A fitted model's guesses for known or invented materials (not first-principles results):

Q: What does ML-r2SCAN give for neutral V_P in PdNbP [R-3] (phosphorus chemical potential at its upper limit)?
A: The change of net moment is 0.0 μB.